Surrogate-model predictions for possibly hypothetical materials:

Calculations on a β-Al0.75Ga1.25O3/β-Al0.75In0.25GaO3 heterostructure, (010) orientation, at the in-plane lattice constant of β-Ga2O3 with an ML model of a dielectric-dependent hybrid+SOC (remark: this method failed a lab check) yield a valence band offset Ev(β-Al0.75Ga1.25O3) − Ev(β-Al0.75In0.25GaO3) of 0.0 eV.
Calculations on a β-Al0.75In0.25GaO3/β-Al1.5In0.25Ga0.25O3 heterostructure, (010) orientation, at the in-plane lattice constant of β-Al0.75In0.5Ga0.75O3 with an ML model of a dielectric-dependent hybrid+SOC (remark: this method failed a lab check) yield a valence band offset Ev(β-Al0.75In0.25GaO3) − Ev(β-Al1.5In0.25Ga0.25O3) of 0.2 eV.
With an ML model of a dielectric-dependent hybrid+SOC, we obtain for a β-Al0.75In0.25GaO3/β-Al0.75In0.5Ga0.75O3 heterostructure, (001) orientation, at the in-plane lattice constant of β-AlGaO3 (remark: this method failed a lab check) a valence band offset Ev(β-Al0.75In0.25GaO3) − Ev(β-Al0.75In0.5Ga0.75O3) of -0.2 eV.
Calculations on a SrZrO3/CaHf0.5Ti0.5O3 heterostructure, (001) orientation, at the in-plane lattice constant of KTaO3 with an ML model of a dielectric-dependent hybrid+SOC (remark: this method failed a lab check) yield a valence band offset Ev(SrZrO3) − Ev(CaHf0.5Ti0.5O3) of -0.3 eV.
With an ML model of a dielectric-dependent hybrid+SOC, we obtain for Sr0.5Ca0.5SnO3/Sr0.5Pb0.5HfO3 on Sr0.5Pb0.5HfO3(001) (remark: this method failed a lab check) a valence band offset Ev(Sr0.5Ca0.5SnO3) − Ev(Sr0.5Pb0.5HfO3) of -1.4 eV.
Calculations on a NaSbO3/KTa0.5Nb0.5O3 heterostructure, (001) orientation, at the in-plane lattice constant of CaTi0.75Ge0.25O3 with an ML model of a dielectric-dependent hybrid+SOC (remark: this method failed a lab check) yield a valence band offset Ev(NaSbO3) − Ev(KTa0.5Nb0.5O3) of -0.9 eV.
Calculations on a β-Al0.75In0.5Ga0.75O3/β-Al0.5Ga1.5O3 heterostructure, (−201) orientation, at the in-plane lattice constant of β-In0.5Ga1.5O3 with an ML model of a dielectric-dependent hybrid+SOC (remark: this method failed a lab check) yield a valence band offset Ev(β-Al0.75In0.5Ga0.75O3) − Ev(β-Al0.5Ga1.5O3) of 0.1 eV.
With an ML model of a dielectric-dependent hybrid+SOC, we obtain for an Y0.5Bi0.5Al0.5Lu0.5O3/CaSnO3 heterostructure, (001) orientation, at the in-plane lattice constant of KTaO3 (remark: this method failed a lab check) a valence band offset Ev(Y0.5Bi0.5Al0.5Lu0.5O3) − Ev(CaSnO3) of 1.9 eV.